Formula, Symmetry, System, Method, Remark, E_vac − E_VBM [eV]
Li2SrW2O8, "C2/c, no. 15", (13-3) facet, ML-DFT (r2SCAN), -, 7.47
Cs2CuPSe4, "Pmn21, no. 31", (110) facet, ML-DFT (r2SCAN), -, 3.45
Ta2O5 (tantalum(V) oxide), "P63/mmc, no. 194", (10-10) facet, ML-DFT (r2SCAN), -, 7.45
LiNi2Fe3O4(NdO3)2, "P21/c, no. 14", (111) facet, ML-r²SCAN+U, 4f levels left out, 5.20
ZrCl4 (zirconium(IV) chloride), "P2/c, no. 13", (102) facet, ML-r²SCAN+rVV10, -, 8.31
CsB4CN3, "P63/mmc, no. 194", (0001) facet, ML-DFT (r2SCAN), -, 1.22
Ag2MgSnSe4, "I-42m, no. 121", (101) facet, ML-DFT (r2SCAN), -, 5.73
FeTiI6, P-31c, (0001) surface, ML-r²SCAN+rVV10, -, 5.80
SrSe3, "P-421m, no. 113", (101) facet, ML-r²SCAN+rVV10, -, 5.00
Rb3UNp2Se6, C2/m, (110) surface, ML-r²SCAN+rVV10, -, 2.60
Sr2Ca7Sb4O3, "P-1, no. 2", (001) facet, ML-r²SCAN+rVV10, -, 3.02
CsBaAlMoO6, "F-43m, no. 216", (100) facet, ML-DFT (r2SCAN), -, 3.88
RbSbO2, "I-43m, no. 217", (100) facet, ML-r²SCAN+rVV10, -, 4.41
Be4P6N12S, "P21/m, no. 11", (100) facet, ML-DFT (r2SCAN), -, 6.42
C4H4Al2Br6N2, "P21/c, no. 14", (210) facet, ML-r²SCAN+rVV10, -, 6.72
PN9, "P21/c, no. 14", (011) facet, ML-r²SCAN+rVV10, -, 7.64